compound; space group; system; theory; remark; result
WCo2Ru (131); #63; -; ML-r2SCAN; -; workfunction 4.86 eV
Ca3Rh2Zn3 (001); #63; -; ML-r2SCAN; -; workfunction 3.13 eV
InAl4; #68; In–Al exchange defect, charge: 0; ML-r2SCAN; -; energy required to interchange two atoms on nearby lattice sites 0.14 eV
InAsP (P fraction 0.375)/HgCdSe (Hg fraction 0.5) heterojunction, (001) orientation, at the in-plane lattice constant of Al0.5Ga0.5As0.25Sb0.75; -; -; ML-HSE06 + spin-orbit coupling; this method failed a lab check; CBO (second layer − the first layer) -0.44 eV
Zn3(AsO4)2; #2; -; ML-r2SCAN and HSE06; -; total (electronic + ionic) dielectric constant 9.5
Si2BC2P (310); #36; -; ML-r2SCAN; -; IP 5.42 eV
interface between Ir2Si and InAlP2(110); -; -; ML-r2SCAN; -; interface energy 0.66 J m-2
Sr3Mn2NbBi3O18; P-1; -; ML-r2SCAN; -; clamped-ion permittivity ε∞ computed with the r2SCAN functional 4.99